Within ML-r²SCAN+rVV10, B13H13FI2OS (P-1) is found to have a hole effective mass mp* of 7.2 m_0.
NH4RbSO4 (P-1) was studied in ML-DFT (r2SCAN), where its hole effective mass mp* equals 22.2 m_0.
Within ML-r²SCAN+U, ScBMoPbO7 (I4/m) is found to have a hole effective mass mp* of 1.73 m_0.
K9Rb3H4Cl8 (P-3m1) was studied in ML-r²SCAN+rVV10, where its hole effective mass mp* equals 17.5 m_0.
LiAgBi4Sb2Te4 (R3m) was studied in ML-r²SCAN+rVV10, where its hole effective mass mp* equals 0.262 m_0.
C2H4KO6As (P2/c) was studied in ML-r²SCAN+rVV10, where its hole effective mass mp* equals 15.4 m_0.
Within ML-r²SCAN+U+rVV10, Cs4ScVI10 (Amm2) is found to have a hole effective mass mp* of 2.78 m_0.
Within ML-DFT (r2SCAN), Sc3In5S12 (C2/c) is found to have a hole effective mass mp* of 2.07 m_0.
SiC6N4H8F6 (Cmmm) was studied in ML-r²SCAN+rVV10, where its hole effective mass mp* equals 2.05 m_0.
ordered BeI1.5Cl0.5 (Cm) was studied in ML-r²SCAN+rVV10, where its hole effective mass mp* equals 2.36 m_0.
Within ML-r²SCAN+rVV10, Sr2Ca3B5As5O25 (P4/nmm) is found to have a hole effective mass mp* of 5.7 m_0.
Within ML-r²SCAN+rVV10, Pb2ZnO2Cl2 (C2/m) is found to have a hole effective mass mp* of 1.33 m_0.
(H3O)In(HPO3)2 (P63mc) was studied in ML-r²SCAN+rVV10, where its hole effective mass mp* equals 3.24 m_0.
IrSiAsP (P21) was studied in ML-DFT (r2SCAN), where its hole effective mass mp* equals 0.53 m_0.
C12H12Li2N2O10 (P-1) was studied in ML-r²SCAN+rVV10, where its hole effective mass mp* equals 8.9 m_0.
Sm2WO6 (P-6) was studied in ML-DFT (r2SCAN), where its hole effective mass mp* equals 4.0 m_0.
As10H6Cl3NO2S (P-1) was studied in ML-r²SCAN+rVV10, where its hole effective mass mp* equals 3.8 m_0.
LaZrAcO5 (C2/c) was studied in ML-DFT (r2SCAN), where its hole effective mass mp* equals 2.37 m_0.
Within ML-r²SCAN+rVV10, C19H30Sb2As5Rh (P1) is found to have a hole effective mass mp* of 6.1 m_0.
(ClO2)SbF6 (P2/c) was studied in ML-r²SCAN+rVV10, where its hole effective mass mp* equals 19.6 m_0.
Within ML-r²SCAN+U, W2PuO6 (P21/c) is found to have a hole effective mass mp* of 4.1 m_0.
Ca2Mg3Zn2Cd3O10 (P31m) was studied in ML-r²SCAN+rVV10, averaged at 300 K, where its ⟨mh*⟩ equals 2.63 m_0.
Within ML-r²SCAN+rVV10, In4GeTe4 (I-43m) is found to have a hole effective mass mp* of 0.82 m_0.
Na2DyWO4(PO4) (Ibca) was studied in ML-DFT (r2SCAN), where its hole effective mass mp* equals 14.1 m_0.